Neural-network predictions for materials that may not exist:

Calculations on Rb2MoO2S2 (P-1) with ML-r2SCAN+rVV10 (remark: without LO-TO splitting) yield a highest Γ-point phonon frequency of 896 cm⁻¹.
Calculations on a-Mo64Nb22Ti14 with ML-DFT (r2SCAN) (remark: a learned potential made the glass) yield a mass density of 8.8 g/cm^3.
With ML-r2SCAN+rVV10 with HSE06 band edges, we obtain for the 1L-GeS/Ir (100) interface (remark: this method failed a lab check) an n-type Schottky barrier height of 0.9 eV.
Calculations on a Ni3B contact on GaN (000-1) with ML-r2SCAN with HSE06 band edges (remark: this method failed a lab check) yield an n-type Schottky barrier height of 0.7 eV.
With an ML model of a dielectric-dependent hybrid + SOC, we obtain for the KNbO3/Bi0.5Y0.5GaO3 heterojunction, pseudomorphic on SrTiO3(001) (remark: this method failed a lab check) a valence band discontinuity ΔE_v (positive if higher in KNbO3) of -0.9 eV.
With ML-r2SCAN+rVV10 with HSE06 band edges, we obtain for Pnma LaYO3(001) on I-42m Cu2ZnSiTe4(001) a valence band discontinuity ΔE_v (positive if higher in LaYO3) of -2.3 eV.
With ML-r2SCAN+rVV10, we obtain for Ba2Zn3Se5 (I-4m2) an isotopically pure average lattice thermal conductivity at 300 K (r2SCAN, BTE) of 1.3 W/(m K).
With ML-r2SCAN+rVV10 with HSE06 band edges, we obtain for Ga2O3 (11−20) (corundum type) covered by Rh (111) an n-type Schottky barrier height of 1.2 eV.
Calculations on Ge3Rb4Se6Si (P2_1) with ML-r2SCAN+rVV10 yield an enthalpy of formation of -0.8 eV atom⁻¹.
With ML-DFT (r2SCAN), we obtain for an YPt2 contact on 3C-SiC (100) an interface energy of 1.1 J/m2.
Calculations on a Fe3V gate on amorphous ZrO2 with ML-DFT (r2SCAN) (remark: a learned potential made the glass; this method failed a lab check) yield an effective metal work function of 4.2 eV.
Calculations on Tl2Cr4Mg3Ge4S16 (I-42d) (temperature: 300) with ML-DFT (r2SCAN) yield an isotopically pure average lattice thermal conductivity at 300 K (r2SCAN, BTE) of 0.6 W/(m K).
With ML-RPBE, we obtain for a (100)-oriented surface of zirconium tungsten sulfide (ZrW6S8) (P1) an OH adsorption energy (RPBE) of -0.7 eV.
Calculations on a V3Ir contact on 4H-SiC (0001) with ML-DFT (r2SCAN) yield an interface energy of 2.1 J/m2.
With ML-r2SCAN with HSE06 band edges, we obtain for Si_Se in Ga2SeSi (I-42d) (remark: further charges may be stable) a (0/−1) level relative to the valence band maximum of 0.2 eV.
Calculations on calcium barium zinc oxide (CaBaZn2O4) (I-42m) with ML-DFT (r2SCAN) yield a high-frequency dielectric constant ε_∞ of 4.0.
Calculations on the ordered ZnSe0.75S0.25(230) surface (Pmc2_1) with ML-DFT (r2SCAN) yield an E_vac − E_VBM of 6.1 eV.
With ML-r2SCAN with HSE06 band edges, we obtain for C_N in magnesium zirconium nitride (Mg4ZrN4) (P-1) (remark: further charges may be stable) a (0/−1) level relative to the valence band maximum of 1.3 eV.
With ML-DFT (r2SCAN), we obtain for a ZrSi contact on ZnO (000-1) an interface energy of -2.3 J/m2.
With ML-DFT (r2SCAN), we obtain for ordered Na0.5Li0.5Sn (R-3m) an estimated bandgap energy of 0.0 eV.
Calculations on tetragonal CdGeAs2 (110) covered by cubic RbI (100) with ML-r2SCAN+rVV10 (remark: this method failed a lab check) yield a work of interfacial separation of 0.2 J/m2.
With ML-DFT (r2SCAN), we obtain for neutral V_Pd in rubidium palladium arsenide (RbPd2As2) (C2/m) (palladium-rich environment) a formation energy of 1.2 eV.
Calculations on titanium tantalum carbide (Ti10Ta5C12) (P31m) with ML-hybrid DFT (HSE06) yield an estimated bandgap energy of 0.0 eV.
Calculations on Al-terminated γ-LiAlO2-type LiAlO2 (101) covered by NiAl (110) with ML-r2SCAN+rVV10 with HSE06 band edges yield an n-type Schottky barrier height of 2.9 eV.
Calculations on melt-quenched amorphous Se64Sb28Ge8 with ML-DFT (r2SCAN) (remark: a learned potential made the glass) yield a static dielectric constant of 19.
Calculations on largely disordered Al3Ru on amorphous ZrO2 with 4.5 O/nm² between them with ML-DFT (r2SCAN) (remark: a learned potential made the glass; this method failed a lab check) yield an effective metal work function of 3.6 eV.
With ML-DFT (r2SCAN), we obtain for a (105)-oriented surface of SrCdBi2 intermetallic (I4/mmm) an E_vac − E_F of 3.6 eV.
With ML-RPBE, we obtain for a (001)-oriented surface of calcium silver silicide (CaAg2Si2) (P4/nmm) a RPBE-calculated nitrogen adsorption energy ΔE_N* of -0.1 eV.
Calculations on ordered Zr1.5Ti1.5Ni (Cmcm) with ML-DFT (r2SCAN) yield a compression modulus of 120 GPa.
Calculations on melt-quenched amorphous Al2O3-TeO2-TiO2 (molar ratio 32.5:57:10.6) with ML-r2SCAN+rVV10 (remark: a learned potential made the glass) yield an energy of formation of -2.2 eV atom⁻¹.
Calculations on Pm-3m AuZn(111) on P-3m1 MgCl2(0001) with ML-r2SCAN+rVV10 with HSE06 band edges (remark: this method failed a lab check) yield an n-type Schottky barrier height of 2.0 eV.
With ML-DFT (r2SCAN), we obtain for Sr(BrO3)2·H2O (Cc) a r2SCAN-calculated ε_inf of 2.8.